Estimates, from a fitted model

For each compound: ML-estimated enthalpy of formation ΔH_f [eV/atom]; ML-estimated volume per atom [Å^3]; ML-estimated total thermal conductivity [W/(m K)]
sodium hexachlorostannate | -1.6, 26, 1.12
Ca2Sc5S7 | -2.2, 18.6, 19.4
RbHTe | -0.63, 32, 1.43
Zn2MoO3 | -1.7, 12.3, 4.18
K7HoTa3F25 | -3.5, 15.5, 1.17
LaPd4 | -0.61, 18.2, 38.6
KCu2O2 | -1.1, 14.8, 1.93
La6Yb2S3F18 | -4.0, 15.4, 1.86